Machine-learning estimates, not calculations

| formula | theory | remark | work of separation [J/m²] |
|---|---|---|---|
| Pnma Sb2S3(100) on Pnnm CaBr2(010) | estimated r2SCAN+rVV10 | - | 0.22 |
| P4/mmm MnPt(101) on P6/mmm SrPd5(0001) | estimated r2SCAN+rVV10 | - | 3.73 |
| bcc Li(100) on top of cubic ZrO₂(110) | estimated r2SCAN+rVV10 | this method failed a lab check: work of separation | 1.53 |
| cubic LaNi₂(111) on top of cementite-type Cr₃C(010) | estimated r2SCAN+rVV10 | - | 3.57 |
| tetragonal TaMoN(001) on top of cubic RbCaF₃(110) | estimated r2SCAN+rVV10 | this method failed a lab check: work of separation | 0.89 |
| α-SrBr₂(100) on top of orthorhombic LaOS(110) | estimated r2SCAN+rVV10 | - | 0.84 |
| P63/mcm Hf5Si3(10-10) on P4/mmm FePt(001) | estimated r2SCAN+rVV10 | - | 5.2 |
| rhombohedral Bi₂Te₂Se(0001) on top of trigonal MgCl₂(0001) | estimated r2SCAN+rVV10 | - | 0.17 |